Q: What does ML-r2SCAN meta-GGA give for the (11-21) surface plane of ordered AuIn0.5Al0.5O2 in P-3m1, no. 164?
A: The surface energy per unit area is 0.93 J/m2.

Task: estimate the ML model of the study of a defect (r2SCAN, against HSE06's band edges) result for the S vacancy in GeSn2S6 in C2/c, no. 15 (remark: further charges may be stable).
Answer: E_f(defect) at EF = (EV + EC)/2 for the most favorable chemical potentials 0.70 eV